A fitted model's guesses for real and hypothetical materials (not first-principles results):

When Al₂Ca₃MoO₉ (space group P-3m1) is calculated with ML-r²SCAN, the static dielectric constant is 31.4.